# Learned estimates of DFT results for possibly hypothetical materials

Compound & Method & Remark & Density [g/cm³] \\
\hline
AsSbTe glass (atomic ratio As:Sb:Te = 30:32:38) & ML-r²SCAN+rVV10 & a learned potential made the glass & 5.71 \\
glassy WTiSi (atomic ratio W:Ti:Si = 63:23:14) & ML-r²SCAN & a learned potential made the glass & 13.75 \\
Al–Ti–O glass (30.8 at.% Al, 7.7 at.% Ti and 61.5 at.% O) & ML-r²SCAN+rVV10 & a learned potential made the glass & 3.36 \\
amorphous Se23Si14Hf63 & ML-r²SCAN+rVV10 & a learned potential made the glass & 11.43 \\
glassy TaTiCuHf (atomic ratio Ta:Ti:Cu:Hf = 35:32:23:10) & ML-r²SCAN & a learned potential made the glass & 10.99 \\
glassy SrAl (atomic ratio Sr:Al = 59:41) & ML-r²SCAN & a learned potential made the glass & 2.99 \\
Pb–Ti–O glass (25.5 at.% Pb, 16.3 at.% Ti and 58.2 at.% O) & ML-r²SCAN+rVV10 & a learned potential made the glass & 7.00 \\
amorphous Co60Ta21Zr19 & ML-r²SCAN & a learned potential made the glass & 10.54 \\
Hf–Si–Ba–O–N glass (16.8 at.% Hf, 14.9 at.% Si, 5.6 at.% Ba, 50.2 at.% O and 12.5 at.% N) & ML-r²SCAN+rVV10 & a learned potential made the glass & 6.13 \\
amorphous Co62Fe19P19 & ML-r²SCAN & a learned potential made the glass & 7.93 \\
Mg$_{3}$Ge$_{7}$ glass & ML-r²SCAN+rVV10 & a learned potential made the glass & 4.47 \\
Si–La–Zr–O–N glass (22.1 at.% Si, 10.1 at.% La, 5.2 at.% Zr, 48.2 at.% O and 14.4 at.% N) & ML-r²SCAN+rVV10 & a learned potential made the glass & 4.24 \\
GaGeTeSe glass (atomic ratio Ga:Ge:Te:Se = 15:18:51:16) & ML-r²SCAN+rVV10 & a learned potential made the glass & 5.21 \\
amorphous In50As41Zr9 oxide & ML-r²SCAN+rVV10 & a learned potential made the glass & 5.69 \\
B–La–Si–O–N glass (25 at.% B, 16.5 at.% La, 3.1 at.% Si, 28.8 at.% O and 26.6 at.% N) & ML-r²SCAN+rVV10 & a learned potential made the glass & 4.44 \\
Al–Si–Ca–O–N glass (20 at.% Al, 15.2 at.% Si, 4.8 at.% Ca, 49.8 at.% O and 10.2 at.% N) & ML-r²SCAN+rVV10 & a learned potential made the glass & 2.86 \\
Ta–In–O glass (24 at.% Ta, 6.4 at.% In and 69.6 at.% O) & ML-r²SCAN+rVV10 & a learned potential made the glass & 7.53 \\
Si–Li–O–N glass (34.3 at.% Si, 3 at.% Li, 48.3 at.% O and 14.4 at.% N) & ML-r²SCAN+rVV10 & a learned potential made the glass & 2.44 \\
amorphous In66As21Al13 oxide & ML-r²SCAN+rVV10 & a learned potential made the glass & 5.97 \\
Si–Hf–Nb–Zr–O glass (12.6 at.% Si, 8.7 at.% Hf, 5.8 at.% Nb, 5.2 at.% Zr and 67.6 at.% O) & ML-r²SCAN+rVV10 & a learned potential made the glass & 4.88 \\
amorphous Hf46Si45La9 oxynitride with 20% N & ML-r²SCAN+rVV10 & a learned potential made the glass & 6.22 \\
amorphous Ni44Mo32Ta24 & ML-r²SCAN & a learned potential made the glass & 11.93 \\
Al–Ga–Ge–O glass (22.4 at.% Al, 13.4 at.% Ga, 3.5 at.% Ge and 60.7 at.% O) & ML-r²SCAN+rVV10 & a learned potential made the glass & 4.05 \\
Si–B–P–O glass (17.4 at.% Si, 15.6 at.% B, 2.5 at.% P and 64.5 at.% O) & ML-r²SCAN+rVV10 & a learned potential made the glass & 2.08 \\